Estimates for ideal, clean interfaces

We ran ML-estimated r2SCAN+rVV10 on cubic FeRh(100) on cubic Ti$_{2}$C(110) and found that its work of separation is 4.5 J/m².

When hexagonal VP(10$\bar{1}$0) on CsCl-type ErMg(110) is calculated with ML-estimated r2SCAN+rVV10, the work of separation is 2.7 J/m².

When cubic YPt$_{3}$(110) on orthorhombic TiSi(001) is calculated with ML-estimated r2SCAN+rVV10, the work of separation is 4.3 J/m².

We ran ML-estimated r2SCAN+rVV10 on tetragonal Ti$_{5}$Se$_{4}$(100) on cubic HfW$_{2}$(111) and found that its work of separation is 2.2 J/m².

We ran ML-estimated r2SCAN+rVV10 on Re(0001) on Zr-ended SrZrO3(010) (orthorhombic perovskite structure) (remark: this method failed a lab check: a work of adhesion's change between two substrates) and found that its work of separation is 1.6 J/m².

When orthorhombic Ba$_{2}$PdF$_{6}$(100) on cubic ZnTe(100) is calculated with ML-estimated r2SCAN+rVV10, the work of separation is 0.9 J/m².

We ran ML-estimated r2SCAN+rVV10 on Pm-3m SmRh(100) on P42/nmc HfO2(001) (remark: this method failed a lab check: work of separation) and found that its work of separation is 2.4 J/m².

We ran ML-estimated r2SCAN+rVV10 on hexagonal YCu$_{5}$(10$\bar{1}$0) on orthorhombic LaRh(010) and found that its work of separation is 2 J/m².

We ran ML-estimated r2SCAN+rVV10 on P42/ncm AuBr(001) on Fm-3m LaP(100) and found that its work of separation is 0.5 J/m².

When Cu$_{3}$Au(111) on top of fluorite-type CoSi$_{2}$(110) is calculated with ML-estimated r2SCAN+rVV10 (remark: this method has passed no lab check, and failed one on pairs that react), the work of separation is 2.9 J/m².

We ran ML-estimated r2SCAN+rVV10 on rhombohedral Bi(01$\bar{1}$2) on hexagonal NbN(10$\bar{1}$0) and found that its work of separation is 0.8 J/m².

When CrB-type NiB(111) on tetragonal TiAl(110) is calculated with ML-estimated r2SCAN+rVV10, the work of separation is 3.6 J/m².

We ran ML-estimated r2SCAN+rVV10 on Ba(110) on top of matlockite-type BiOCl(001) (remark: this method failed a lab check: a work of adhesion's change between two substrates) and found that its work of separation is 0.9 J/m².

We ran ML-estimated r2SCAN+rVV10 on face-centered cubic Al(111) on rhombohedral NaBiO$_{3}$(0001) (remark: this method failed a lab check: work of separation) and found that its work of separation is 5.9 J/m².

We ran ML-estimated r2SCAN+rVV10 on R-3m B6As(10-11) on Fm-3m Ar(110) and found that its work of separation is 0.2 J/m².

When body-centered cubic Li(100) on monoclinic TiO(001) is calculated with ML-estimated r2SCAN+rVV10, the work of separation is 2.2 J/m².

We ran ML-estimated r2SCAN+rVV10 on Cu3Au-type HfIr$_{3}$(111) on trigonal SrMg$_{2}$N$_{2}$(0001) (remark: this method failed a lab check: work of separation) and found that its work of separation is 1.9 J/m².

We ran ML-estimated r2SCAN+rVV10 on cubic YPt$_{3}$(100) on orthorhombic NbB(010) and found that its work of separation is 5.3 J/m².

We ran ML-estimated r2SCAN+rVV10 on rhombohedral B$_{13}$C$_{2}$(0001) on orthorhombic PbO(100) (remark: this method failed a lab check: work of separation) and found that its work of separation is 0.9 J/m².

We ran ML-estimated r2SCAN+rVV10 on Re(0001) on top of SiO$_{2}$(100) (rutile type) (remark: this method failed a lab check: a work of adhesion's change between two substrates) and found that its work of separation is 0.5 J/m².

We ran ML-estimated r2SCAN+rVV10 on I4/mcm CoSn2(100) on Im-3m K(111) and found that its work of separation is 1.2 J/m².

When cubic Nb$_{3}$Pt(110) on β-Ta$_{2}$N(10$\bar{1}$0) is calculated with ML-estimated r2SCAN+rVV10, the work of separation is 4.7 J/m².

When Im-3m Nb(110) on P63/mmc TiSe(10-10) is calculated with ML-estimated r2SCAN+rVV10, the work of separation is 2.6 J/m².

We ran ML-estimated r2SCAN+rVV10 on cubic ZrB$_{12}$(100) on cubic ScSe(100) and found that its work of separation is 2.2 J/m².

When Im-3m Mo(100) on Ibam Ba2ZnSb2(010) is calculated with ML-estimated r2SCAN+rVV10 (remark: this method failed a lab check: work of separation), the work of separation is 1.6 J/m².

We ran ML-estimated r2SCAN+rVV10 on Pm-3m ErMg(110) on Fd-3m LaNi2(110) and found that its work of separation is 2.7 J/m².

We ran ML-estimated r2SCAN+rVV10 on cubic RuAl(100) on face-centered cubic Al(111) and found that its work of separation is 6 J/m².

We ran ML-estimated r2SCAN+rVV10 on TaN(10$\bar{1}$0) [P$\bar{6}$2m] on cubic BaMoO$_{3}$(111) and found that its work of separation is 4.5 J/m².

When Tl(0001) on top of C49-type ZrSi$_{2}$(001) is calculated with ML-estimated r2SCAN+rVV10 (remark: this method has passed no lab check, and failed one on pairs that react), the work of separation is 1.2 J/m².

When body-centered cubic Nb(111) on full-Heusler Co$_{2}$MnGe(111) is calculated with ML-estimated r2SCAN+rVV10, the work of separation is 4.7 J/m².

We ran ML-estimated r2SCAN+rVV10 on Ir(001) on top of CuAl2-type Ni$_{2}$B(101) (remark: this method has passed no lab check, and failed one on pairs that react) and found that its work of separation is 4.9 J/m².

We ran ML-estimated r2SCAN+rVV10 on P63/mmc Mg(10-10) on R-3c Ni3C(01-12) and found that its work of separation is 3.1 J/m².